crystal & symmetry & functional & formation energy [eV per atom] \\
\hline
GaPd$_{12}$Au$_3$ & #123 & ML-r2SCAN & -0.15 \\
Ba$_3$V$_2$Se$_8$ & #15 & ML-r2SCAN & -1.55 \\
YLuZr$_4$As$_3$S$_3$ & #166 & ML-r2SCAN & -1.71 \\
OsCd$_3$Ga$_8$Sn$_4$As$_{16}$ & #119 & ML-r²SCAN+rVV10 & -0.20 \\